Surrogate-model predictions

According to estimated r2SCAN+rVV10, the cubic ErAs(100)/cubic Al(111) interface has a work of interfacial separation of 1.14 J/m^2. At the estimated r2SCAN+rVV10 level, the tetragonal Ti5Se4(110)/cubic Xe(100) interface (remark: this method failed a lab check: work of separation) shows a work of interfacial separation of 0.15 J/m^2. At the estimated r2SCAN+rVV10 level, TiAl(101) on ScPO4(100) (zircon structure) (remark: this method failed a lab check: a work of adhesion's change between two substrates) shows a work of separation (WoS) of 0.88 J/m^2. According to estimated r2SCAN+rVV10, P6/mmm VB2(10-12) on Pmmn Ag3Sn(001) has a work of interfacial separation of 2.44 J/m^2. At the estimated r2SCAN+rVV10 level, the trigonal Ta2N(11-2-1)/cubic ZrMo2(111) interface shows a work of interfacial separation of 4.97 J/m^2. At the estimated r2SCAN+rVV10 level, Hf(0001) on TiO2(100) (rutile structure) (remark: this method failed a lab check: a work of adhesion's change between two substrates) shows a work of separation (WoS) of 2.76 J/m^2. At the estimated r2SCAN+rVV10 level, the hexagonal Zr5Al3C(0001)/rhombohedral Al2O3(0001) interface (remark: this method failed a lab check: work of separation) shows a work of interfacial separation of 2.6 J/m^2. At the estimated r2SCAN+rVV10 level, P63/mmc Re(10-10) on R-3m CdCN2(01-12) (remark: this method failed a lab check: work of separation) shows a work of interfacial separation of 1.56 J/m^2. According to estimated r2SCAN+rVV10, the cubic VIr3(100)/hexagonal WC(11-20) interface has a work of interfacial separation of 5.59 J/m^2. At the estimated r2SCAN+rVV10 level, the hexagonal AuSn(0001)/rhombohedral CaCN2(01-12) interface (remark: this method failed a lab check: work of separation) shows a work of interfacial separation of 0.57 J/m^2. According to estimated r2SCAN+rVV10, the cubic Ni3Si(111)/tetragonal HfSiS(001) interface has a work of interfacial separation of 1.28 J/m^2. According to estimated r2SCAN+rVV10, I4/mmm Mn2Au(001) on Fm-3m ThN(111) has a work of interfacial separation of 2.96 J/m^2. At the estimated r2SCAN+rVV10 level, I4/mcm Hf2Ge(211) on I4/mmm K2MgH4(001) (remark: this method failed a lab check: work of separation) shows a work of interfacial separation of 0.7 J/m^2. At the estimated r2SCAN+rVV10 level, the hexagonal AlB2(0001)/cubic CdTe(111)A interface (remark: this method failed a lab check: work of separation) shows a work of interfacial separation of 0.62 J/m^2. At the estimated r2SCAN+rVV10 level, the cubic PaN(111)/hexagonal Tb(10-10) interface shows a work of interfacial separation of 3.09 J/m^2. According to estimated r2SCAN+rVV10, Pnma TiSi(001) on P-3m1 SrMg2Bi2(0001) (remark: this method failed a lab check: work of separation) has a work of interfacial separation of 1.2 J/m^2. According to estimated r2SCAN+rVV10, the orthorhombic YSi(010)/tetragonal HfSiO4(100) interface (remark: this method failed a lab check: work of separation) has a work of interfacial separation of 1.02 J/m^2. At the estimated r2SCAN+rVV10 level, the cubic TbHg(111)/cubic ErMg(111) interface shows a work of interfacial separation of 3.05 J/m^2. According to estimated r2SCAN+rVV10, I4/mmm Mn2Au(001) on Pm-3m TmMg(100) has a work of interfacial separation of 2.76 J/m^2. At the estimated r2SCAN+rVV10 level, the cubic Mo(110)/orthorhombic PbBi2S4(001) interface (remark: this method failed a lab check: work of separation) shows a work of interfacial separation of 2.53 J/m^2. According to estimated r2SCAN+rVV10, P-3m1 MgBe2N2(0001) on F-43m AlSb(111)A has a work of interfacial separation of 0.6 J/m^2. At the estimated r2SCAN+rVV10 level, the cubic VRh3(100)/rhombohedral Ga2O3(10-11) interface (remark: this method failed a lab check: work of separation) shows a work of interfacial separation of 3.04 J/m^2. According to estimated r2SCAN+rVV10, Al(111) on Sn-ended CaSnO3(010) (orthorhombic perovskite structure) (remark: this method failed a lab check: a work of adhesion's change between two substrates) has a work of separation (WoS) of 2.41 J/m^2. At the estimated r2SCAN+rVV10 level, the hexagonal TaB2(0001)/orthorhombic YScO3(001) interface (remark: this method failed a lab check: work of separation) shows a work of interfacial separation of 2.37 J/m^2. According to estimated r2SCAN+rVV10, the tetragonal YSi2(001)/rhombohedral KTbS2(10-11) interface (remark: this method failed a lab check: work of separation) has a work of interfacial separation of 0.57 J/m^2. At the estimated r2SCAN+rVV10 level, Fm-3m Rh2P(100) on P-3m1 BaMg2As2(0001) (remark: this method failed a lab check: work of separation) shows a work of interfacial separation of 2.32 J/m^2. According to estimated r2SCAN+rVV10, the orthorhombic SnS(100)/cubic ZnSe(110) interface has a work of interfacial separation of 0.29 J/m^2. At the estimated r2SCAN+rVV10 level, the cubic ThRh3(111)/cubic Cu(110) interface shows a work of interfacial separation of 3.45 J/m^2. At the estimated r2SCAN+rVV10 level, the rhombohedral Y2C(10-14)/orthorhombic V6Si5(010) interface shows a work of interfacial separation of 2.76 J/m^2. At the estimated r2SCAN+rVV10 level, Co(0001) on CaTiO3(001) (orthorhombic perovskite structure) (remark: this method failed a lab check: a work of adhesion's change between two substrates) shows a work of separation (WoS) of 1.22 J/m^2. At the estimated r2SCAN+rVV10 level, the cubic SrMg(100)/cubic YRh2(100) interface shows a work of interfacial separation of 2.74 J/m^2. At the estimated r2SCAN+rVV10 level, the Sr(111)/ScN(001) (rock salt structure) interface (remark: this method failed its lab check) shows a work of separation (WoS) of 0.68 J/m^2.